Calculated results with some random noise added

approximate HSE06 run on c-boron nitride, C(B)-C(B) associate (remark: some electrons of C_B–C_B(-4) may be the host's own; C_B–C_B(-4) may not be converged) finished: (0/4−) transition level below the conduction band = 0.22 eV
approximate HSE06 run on wurtzite beryllia, Li(Be)-B(Be) associate finished: (0/2−) transition level below the conduction band = 1.31 eV
approximate HSE06 run on magnesia (MgO) in No. 225, Li(Mg) finished: (+/0) donor level below the conduction band = 6.43 eV
approximate HSE06 run on sphalerite zinc telluride, P(Te)-P(Te) associate finished: (0/2−) transition level below the conduction band = 1.93 eV